| crystal | symmetry | functional | plasma energy [eV] |
|---|---|---|---|
| orthorhombic Ir4Mn3V | Pmmm, No. 47 | ML-r²SCAN | 3.82 |